Estimates, from a fitted model

# ML-estimated Debye characteristic temperature [K]; ML-estimated Youngs modulus [gigapascals]; ML-estimated thermal conductivity [W/(m K)]
B2 Ba1 Ni1 O5 is 395 92 3.50
CaFe₂As₁.₆₅Bi₀.₃₅ (I4/mmm) is 238 75 2.05
Al1 Ce1 Ni4 is 371 168 9.6
As1 Ge1 Zn3 (P4/nmm) is 251 67 8.0
Al3 Ba1 Rh1 is 303 97 11.9
Cr1 Mn2 N1 is 491 237 13.1
Hf0.99La0.01NbZr is 172 71 14.9
Zr₂Ni₀.₉₂Fe₀.₀₈ is 227 73 6.7
Ga4 Ti1 is 356 140 30.2
MgGdRh is 217 73 12.5
K2BH3Sm2O7 is 360 71 1.25
Ca3YRhO6 is 494 174 2.20
LuCu4Ir is 279 155 25.0
La11Co0.08Si6Ni3.92 is 225 66 1.25
Dy6 Fe1 S2 (P-62m) is 220 91 1.36
As2 Rb1 is 159 21.2 0.89
Cs₀.₈₈Nb₃O₀.₉N₃.₁ is 381 219 12.9
Nb₀.₈₆CoSb₀.₉₅As₀.₀₅ is 369 192 6.7
Mn2 Sb1 Y1 is 295 108 5.7
PrSi12Os4 is 485 264 9.0
Co₀.₈Cu₀.₂Se₂ is 315 110 3.94
Ba1 Ir1 Sn2 is 203 80 10.9
Zr₂Ni₀.₆₁Fe₀.₃₉ is 229 77 7.2
As5 Cu5 S8 is 276 64 1.38
As5 Gd4 Mn2 is 262 101 2.03
Bi1 P1 Pt1 is 284 173 6.7
Al5 Fe3 Lu2 is 378 166 12.5
CaBr₁.₂₅F₀.₇₅ is 239 42.2 2.22
Nb1 O1 S1 is 348 123 4.48
Yb4Ir5ClO15 is 333 160 4.36
Ce₀.₀₇₆₉Ru₀.₀₂₀₄Fe₀.₃₈₇₃Ga₀.₅₁₅₄ is 351 159 6.7
Cr1 K1 Te2 is 213 53 1.88